ML-r²SCAN+rVV10 gives the monoclinic Ag2SiS3(001)/tetragonal Pt2Si(112) interface a closest atomic contact across the interface of 2.36 Å.
ML-r²SCAN+U shifted to the HSE06 gap predicts that Na2MgTcO4 [P2/m, no. 10] has a refractive-index anisotropy at 589 nm of 0.28.
ML-r2SCAN gives CaNbNi6 [P4/mmm] a free-carrier plasma energy without interband screening of 2.94 eV.
ML-r²SCAN+rVV10 gives KTlI4 [Pnna, no. 52] a ratio of bulk to shear moduli (K/G) of 2.42.